| Compound | Symmetry | System | Functional | Remark | Result |
|---|---|---|---|---|---|
| orthorhombic HoSe3 | Cmcm, #63 | - | ML-r2SCAN | - | electrical resistivity at 300 K 19.9 μΩ·cm |
| MgZnTe2 | P-4m2 | N on Te's site | ML-r²SCAN+rVV10 with HSE06 band edges | further charges may be stable | (0/1-) CTL above the VBM 0.17 eV |
| non-crystalline (HfO2)0.71(MgO)0.29 | - | - | ML-r²SCAN+rVV10 | a learned potential made the glass | formation energy -3.57 eV per atom |
| Ba3Sr2Sn3Ge2O15 | Imma | (010) surface | ML-r2SCAN | - | ionization potential (IP) 5.45 eV |
| monoclinic Cs3Ra2Al3Pd2Cl24 | P2_1, #4 | - | ML-HSE06 | - | electronic contribution to the dielectric constant 3.00 |
| C12H15BrN2S2 | P21/m | - | ML-r²SCAN+rVV10 | - | conduction-band effective mass 5.0 m_e |
| TiAl3(001) on top of RuAl2(111) | - | - | ML-r²SCAN+rVV10 with HSE06 band edges | this method failed a lab check | Schottky barrier Φ_n 0.80 eV |
| amorphous As59Sr24Y17 oxynitride with 36% N | - | - | ML-r2SCAN | a learned potential made the glass | predicted E_gap (incl. tail states) 2.76 eV |
| non-crystalline La0.67Zr0.33O1.4N0.17 | - | - | ML-r2SCAN | a learned potential made the glass | static relative permittivity 26.1 |
| Al(100) with a SrZn2P2(10-11) overlayer | - | - | ML-r²SCAN+rVV10 | this method failed a lab check | ideal work of separation 0.86 J/m² |
| monoclinic Cu5Sn4 | C2, #5 | - | ML-r2SCAN | - | intraband plasma frequency 5.62 eV |
| amorphous La0.6Y0.4O1.5 on Si | - | - | ML-r²SCAN with hybrid band edges | a learned potential made the glass; this method failed a lab check | conduction band step from Si to La0.6Y0.4O1.5 1.74 eV |
| tetragonal DyErHf2F12 | P4/nmm, #129 | - | ML-r²SCAN+U | without LO-TO splitting | maximum zone-center phonon frequency (no LO-TO splitting) 608 cm-1 |
| Bi | C2/m | dilute Ca solute | ML-r²SCAN+rVV10 | - | solution energy E_sol (elemental solute reference) -1.39 eV |
| KNa2MnCl6 | P1 | - | ML-r²SCAN+U+rVV10 | - | predicted electronic band gap 0.76 eV |
| film of Re(0001) on KBr(110) | - | - | ML-r²SCAN+rVV10 with HSE06 band edges | - | Schottky barrier Φ_n 2.06 eV |
| film of CuPd(110) on LiAlO2(100) | - | - | ML-r²SCAN+rVV10 with HSE06 band edges | - | Schottky barrier Φ_n 2.71 eV |
| amorphous SiO2/HfO2 with an oxide layer of 75% P and 25% Ca | - | - | ML-r2SCAN | a learned potential made the glass; this method failed a lab check; the HfO2 is largely crystalline | threshold voltage shift ΔV_th -0.546 V |
| Hf5Sn3/AlAs(001) stack | - | - | ML-r2SCAN | - | specific interfacial energy 0.44 J/m² |
| monoclinic K2BeGeS4 | C2, #5 | Ge-site vacancy, in the growth regime where the defect forms most readily | ML-r²SCAN with HSE06 band edges | further charges may be stable | energy of defect formation with the Fermi level at the gap centre 1.86 eV |
| Ta5N6(0001) with an In(101) overlayer | - | - | ML-r²SCAN+rVV10 | this method failed a lab check | ideal work of separation 1.99 J/m² |
| monoclinic MnSbSe2Cl | C2/m, #12 | - | ML-HSE06 | - | predicted electronic band gap 1.88 eV |
| non-crystalline Ta24Si13S63 (at.%) | - | - | ML-r²SCAN with HSE06's shift | a learned potential made the glass; this method failed a lab check | predicted Tauc gap 2.21 eV |
| tetragonal Cs5Mg2Tl2Cd2Au5 | I-42d, #122 | - | ML-r2SCAN | - | predicted electronic band gap 0.00 eV |
| Mg(10-10)/PtS2 monolayer | - | - | ML-r²SCAN+rVV10 with HSE06 band edges | this method failed a lab check | Schottky barrier Φ_n 1.13 eV |
| CS2 | P3221 | - | ML-r2SCAN | - | mean κ_lat at 300 K with no phonon–isotope scattering (r2SCAN phonon BTE) 3.04 W m-1 K-1 |
| Sr3IrCu3 | Cmcm | - | ML-r²SCAN+rVV10 | - | elastic shear modulus 22.3 GPa |
| cubic Y3Ga5O12 | Ia-3d, #230 | Zr substituting for Ga, in the growth regime where the defect forms most readily | ML-r²SCAN with HSE06 band edges | further charges may be stable | energy of defect formation with the Fermi level at the gap centre -0.66 eV |
| amorphous Ni87W13 | - | - | ML-r2SCAN | a learned potential made the glass | formation energy 0.12 eV per atom |
| monoclinic Ca2YBiO6 | P2_1/c, #14 | Li substituting for Ca | ML-DD-RSH-CAM | further charges may be stable | (1+/0) CTL above the VBM 1.67 eV |
| tetragonal Ti2Co9Ga | P4/mmm, #123 | - | ML-r2SCAN | - | intraband plasma frequency 3.49 eV |
| TiC(100) on top of BaF2(111) | - | - | ML-r²SCAN+rVV10 with HSE06 band edges | this method failed a lab check | Schottky barrier Φ_n 2.97 eV |